# Approximate values from a learned model for materials that may not exist (not simulated directly)

1. Mg3P2 (Ia-3), O on P's site, in the growth that favours it most: ML-r²SCAN with HSE06 band edges (remark: further charges may be stable) formation energy (charge -1, Fermi level at VBM) 4.58 eV
2. Y4Zr14BN18 (Ama2): ML-r2SCAN DOS at the Fermi level 0.241 per eV per atom
3. LiCdLaCl6 (P-31c): ML-r²SCAN+rVV10 bandgap calculated with spin–orbit coupling (SOC) 4.74 eV
4. NaYFe2C4 (Amm2): ML-r2SCAN average sound speed v_avg 4.05 km s⁻¹
5. C6H4F3Ba (P212121): ML-r²SCAN+rVV10 shifted to the HSE06 gap energy at which direct absorption first reaches 1 per micrometre 5.03 eV
6. La2NSe (R-3m): ML-r2SCAN average sound speed v_avg 3.01 km s⁻¹
7. Mg4Sn3O10 (Imm2): ML-r2SCAN maximum longitudinal piezoelectric stress coefficient 0.50 C/m2
8. RbMg2Sn17 (P-43n): ML-r2SCAN square root of the mean-square Fermi velocity 4.13 ×10⁵ m/s